Neural-network predictions for real and hypothetical materials (not first-principles results).

Rh(001) on Sr-ended SrHfO3(010) (orthorhombic perovskite structure) by ML-r²SCAN+rVV10 with HSE06 band edges → electron barrier 2.7 eV
Au1 H1 Pd3 in P4/mbm, no. 127 by ML-DFT-r2SCAN → bulk modulus 175 GPa
melt-quenched amorphous Ga–Ge–Se (40 at.% Ga, 29 at.% Ge and 31 at.% Se) by ML-r²SCAN+rVV10 (remark: a learned potential made the glass) → formation energy -0.2 eV/atom
Sr0.5Ca0.5Zr0.25Ti0.75O3/KNbO3 heterostructure grown on SrTiO3(001) by an ML model of a dielectric-dependent hybrid with spin–orbit coupling (remark: this method failed a lab check) → electron barrier from the first layer into the second -0.9 eV
B4 Co4 Cu1 Fe1 Ni2 in Pm, no. 6 by ML-DFT-r2SCAN → shear modulus 120 GPa
Ba1 C2 Cd1 O6 in R-3, no. 148 by ML-r²SCANh → electronic permittivity 2.8
Fm-3m KCl(110)/Fm-3m PbTe(100) stack by ML-r²SCAN+rVV10 (remark: this method failed a lab check) → work of separation 0.3 J/m²
Fe1 Tl1 in Fd-3m, no. 227 by ML-DFT-PBEsol → phonon-limited resistivity at 300 K 28 μΩ cm
Ti2SiO6 in Pbcn, (311) surface by ML-DFT-r2SCAN → ionization energy 7.7 eV
C10H16F6N10O2Ge in P-1 by ML-r²SCAN+rVV10 → mean electron mass 7 m_e
Br14 Cs3 Cu5 Li2 Na4 in P1, no. 1 by ML-r²SCAN+rVV10 → predicted band gap 2.3 eV
Cl1 Ge1 Sb1 Te2 in C2/m, no. 12 by ML-HSE06+D3 → predicted band gap 0.8 eV